Properties predicted by machine learning (not calculations):

SrYGe₂ (Cmcm, No. 63) was studied in ML-DFT (r2SCAN), where its B0 equals 56 GPa.